ML-r²SCAN+U+rVV10 predicts that orthorhombic Cu3FeRh4O9 [Amm2, orthorhombic] has a heat of formation of -0.97 eV per atom.